# Predictions of a model fitted to DFT for possibly hypothetical materials (not calculations)

With ML-r2SCAN meta-GGA, we obtain for Ca₃Zr₄O₅ in P6₃/mcm a resistivity at 300 K of 71 μΩ cm.
With ML-r2SCAN meta-GGA, we obtain for Li₂NbVGa₂Au in P2/m a resistivity at 300 K of 46 μΩ cm.
With ML-r2SCAN meta-GGA, we obtain for Zr₃CSb in Cmcm a resistivity at 300 K of 39 μΩ cm.
Calculations on YRuSb in Pnma with ML-r2SCAN meta-GGA yield a resistivity at 300 K of 70 μΩ cm.
Calculations on Ba4Mg3ZnSnGe3 in Pmm2 with ML-r2SCAN meta-GGA yield a resistivity at 300 K of 108 μΩ cm.
Calculations on Ca₂In₃GaCu₂Pt in Pmmm with ML-r2SCAN meta-GGA yield a resistivity at 300 K of 17 μΩ cm.
Calculations on HoPdGa in Pnma with ML-r2SCAN meta-GGA yield a resistivity at 300 K of 40 μΩ cm.
With ML-DFT (PBEsol), we obtain for Lu2AlPt3 in Cm a resistivity at 300 K of 25 μΩ cm.
With ML-r2SCAN meta-GGA, we obtain for Hf4Sn4Ir3Ru21 in I4/mmm a resistivity at 300 K of 46 μΩ cm.
With ML-PBEsol + spin-orbit coupling, we obtain for LaIrGa in I4₁md a resistivity at 300 K of 101 μΩ cm.
Calculations on ScZr₃B₄ in Cmmm with ML-DFT (PBEsol) yield a resistivity at 300 K of 24 μΩ cm.
With ML-r2SCAN meta-GGA, we obtain for Ti₆V₂Sn₂AsC in P6₃/mmc a resistivity at 300 K of 107 μΩ cm.
With ML-DFT (PBEsol), we obtain for Ru₂Pt₃ in I4/mmm a resistivity at 300 K of 11 μΩ cm.
With ML-r2SCAN meta-GGA, we obtain for ZnTaN₂ in R3̄m a resistivity at 300 K of 59 μΩ cm.
Calculations on Y6Co5Ni9 in R-3 with ML-DFT (PBEsol) yield a resistivity at 300 K of 76 μΩ cm.
With ML-DFT (PBEsol), we obtain for Zr2MoRe2Os in Cmcm a resistivity at 300 K of 43 μΩ cm.